Estimates for ideal, clean interfaces

{"compound": "Pm-3m MgPd(111) on P63/mmc Ru(10-10)", "method": "ML-estimated r²SCAN+rVV10", "work of separation [J/m²]": 3.4}
{"compound": "Fe2B (001) on top of ScNbO4 (110)", "method": "ML-estimated r²SCAN+rVV10", "remark": "this method failed a lab check: work of separation", "work of separation [J/m²]": 1.4}
{"compound": "P63/mmc Tm(10-10) on Pnnm Zr2Se(100)", "method": "ML-estimated r²SCAN+rVV10", "work of separation [J/m²]": 2.2}
{"compound": "HoHg (110) on top of KYS2 (10-14)", "method": "ML-estimated r²SCAN+rVV10", "remark": "this method failed a lab check: work of separation", "work of separation [J/m²]": 1}